{"formula": "iron diselenide", "sg": "Pnnm", "case": "Sb on the Se site, in the growth regime where the defect forms most readily", "xc": "ML-r2SCAN with HSE06 band edges", "remark": "further charges may be stable", "formation energy with the Fermi level at midgap [eV]": 1.7}
{"formula": "TbGa3", "sg": "P6_3/mmc", "xc": "ML-r2SCAN", "modulus of rigidity [GPa]": 48}
{"formula": "Co0.25Fe0.15B0.29P0.31 glass", "xc": "ML-r2SCAN", "remark": "a learned potential made the glass", "energy of formation [eV atom⁻¹]": -0.1}
{"formula": "Be3PtTe4", "sg": "P4_32_12", "xc": "ML-r2SCAN+rVV10", "ΔH_f [eV atom⁻¹]": -0.4}
{"formula": "KCe2Cl4F3", "sg": "Cmmm", "xc": "ML-r2SCAN+U and HSE06", "electronic dielectric constant": 2.7}
{"formula": "SrMgBeCl6", "sg": "Pmmm", "xc": "ML-r2SCAN+rVV10", "effective hole mass [m_e]": 3}
{"formula": "Zr5Sn5Ru3Au2", "sg": "F-43m", "xc": "ML-r2SCAN", "electrical resistivity at 300 K [uOhm cm]": 119}
{"formula": "SmSI(0001) [R-3m]/TmTl(110) [Pm-3m] junction, coincidence cell 2", "xc": "ML-r2SCAN+rVV10", "remark": "this method failed a lab check", "work per unit area to separate the interface into two free surfaces [J/m²]": 0.4}
{"formula": "Rb4Ag2Te2Se", "sg": "C2/c", "case": "Sr on Ag's site", "xc": "an ML model of the study of a defect (r2SCAN, against HSE06's band edges)", "remark": "further charges may be stable", "mid-gap defect formation energy in the most favourable chemical-potential limit [eV]": 1.7}
{"formula": "GeSiON2(10-1) surface", "sg": "Cm", "xc": "ML-r2SCAN", "IP [eV]": 6.7}
{"formula": "BaCoF5", "sg": "P2_12_12_1", "xc": "ML-r2SCAN+U", "electronic dielectric constant": 2.7}
{"formula": "amorphous Hf0.8Y0.2O1.16N0.5/Ge heterojunction", "xc": "ML-r2SCAN with hybrid band edges", "remark": "a learned potential made the glass; this method failed a lab check", "conduction band offset (barrier for electrons) [eV]": 2.0}
{"formula": "MgSiOxNy glass (Mg:Si = 50:50, O:N = 74:26)", "xc": "ML-r2SCAN with HSE06's shift", "remark": "a learned potential made the glass; this method failed a lab check", "estimated E_Tauc [eV]": 5.0}
{"formula": "La2HfTiSb2O10", "sg": "Cc", "case": "(101) surface", "xc": "ML-r2SCAN+rVV10", "IP [eV]": 5.7}
{"formula": "ordered GeSe0.25S0.75", "sg": "P-1", "case": "Br on the S site", "xc": "ML-r2SCAN+rVV10 with HSE06 band edges", "remark": "further charges may be stable", "acceptor level (-/0) above E_v [eV]": 1.4}
{"formula": "Y7Ge6Se20(203) surface", "sg": "P2/m", "xc": "ML-r2SCAN+rVV10", "surface energy [J/m²]": 0.4}
{"formula": "BaZn2(PO4)2", "sg": "P2_1/c", "case": "at 300 kelvin", "xc": "ML-r2SCAN", "lattice thermal conductivity κ_pure of isotopically pure material [W m⁻¹ K⁻¹]": 1.1}
{"formula": "AlP(001)–BaGe interface", "xc": "ML-r2SCAN", "interfacial energy per unit area (γ_int) [J/m²]": 0.1}
{"formula": "Ag(111) in contact with YB-terminated YB2(11−21)", "xc": "ML-r2SCAN+rVV10", "remark": "this method failed a lab check", "reversible work per unit area to separate the interface into two free surfaces [J/m²]": 2.1}
{"formula": "Na3CuF6(100) surface", "sg": "P2_1/c", "xc": "ML-r2SCAN+U+rVV10", "IP [eV]": 7.8}
{"formula": "Cs2MnF4", "sg": "I4/mmm", "xc": "ML-r2SCAN+U", "remark": "without LO-TO splitting", "highest Γ-point phonon frequency [cm^-1]": 361}
{"formula": "Co5MnAl4", "sg": "P4/mmm", "xc": "ML-r2SCAN", "remark": "without LO-TO splitting", "highest Γ-point phonon frequency [cm^-1]": 411}
{"formula": "Co3GeO2F6", "sg": "P-3m1", "xc": "ML-HSE06", "estimated band gap [eV]": 4.2}
{"formula": "KHI2", "sg": "P-4m2", "xc": "ML-r2SCAN+rVV10", "effective hole mass [m_e]": 1.4}
{"formula": "Cs3AuGe4(110) surface", "sg": "Pmmn", "xc": "ML-r2SCAN+rVV10", "IP [eV]": 1.9}
{"formula": "In0.4375Al0.5625As0.75P0.25/In0.5Al0.3125Ga0.1875As on InP(001)", "xc": "ML-HSE06 with spin–orbit coupling", "remark": "this method failed a lab check", "valence band offset ΔE_v (positive if lower in In0.5Al0.3125Ga0.1875As) [eV]": -0.2}
{"formula": "Fm-3m Pd(111) on Fm-3m Co(110)", "xc": "ML-r2SCAN+rVV10", "remark": "this method failed a lab check", "work per unit area to separate the interface into two free surfaces [J/m²]": 4.4}
{"formula": "Ge", "sg": "P63/mmc", "case": "dilute Ru solute", "xc": "ML-r2SCAN", "solution energy relative to the elemental solute [eV]": 1.2}
{"formula": "Ac2Hf2TaNbO12", "sg": "P2", "xc": "ML-PBE0", "remark": "without LO-TO splitting", "highest Γ-point phonon frequency [cm^-1]": 826}
{"formula": "NaSiAg3As2S9", "sg": "P2_1/c", "xc": "ML-r2SCAN+rVV10", "ΔH_f [eV atom⁻¹]": -0.4}
{"formula": "HfZrIn5Ni5Pd12", "sg": "Pmma", "xc": "ML-r2SCAN", "plasma frequency [eV]": 2.8}
{"formula": "KSb", "sg": "P2_1/c", "case": "Se on the Sb site", "xc": "ML-HSE06", "remark": "further charges may be stable", "donor level (0/+) above E_v [eV]": 0.6}